# Values estimated by a neural network for known or invented materials

Within ML-r²SCAN+rVV10 with HSE06 band edges, Sn(100) on BAs(110) (zinc blende structure) is found to have an electron barrier of 1.53 eV. Within ML-r²SCAN, the (210) surface of Ba6HfS8 (Fm-3m) is found to have a surface energy of 0.55 J/m2. InAs/In0.1875Al0.75Ga0.0625As0.5Sb0.5 on AlAs0.1875Sb0.8125(001) was studied in ML-HSE06 with spin–orbit coupling (remark: this method failed a lab check), where its hole barrier from the first layer into the second equals -0.06 eV. tetragonal Pt$_{5}$Cu$_{4}$Al intermetallic (P4/mmm) was studied in ML-r²SCAN, where its formation energy equals -0.40 eV/atom. A F atom occupying a Te lattice site in cubic copper vanadium telluride (Cu$_{3}$VTe$_{4}$) (P-43m) was studied in ML-r²SCAN+rVV10 with HSE06 band edges (remark: further charges may be stable), where its transition level above valence band (+1/0) equals 0.31 eV. The (100) surface of Mg2CdZn2Te5 (I-4m2) (from the bulk band edges) was studied in ML-HSE06, where its ionization potential equals 5.87 eV. C9H10N2Cu5 (P-1) was studied in ML-r²SCAN+rVV10, where its electron effective mass equals 3.1 m_e. Li4(OH)3Cl (Cmm2) was studied in ML-r²SCAN, where its formation energy equals -1.72 eV/atom.